# Estimates from a network trained on simulations

rhombohedral Bi3Ag9Y3AsSe12 (R-3, No. 148), temperature: 300; ML-r²SCAN+rVV10; mean lattice thermal conductivity with one isotope of each element at 300 K by the Boltzmann equation in r2SCAN 0.43 W/(m K)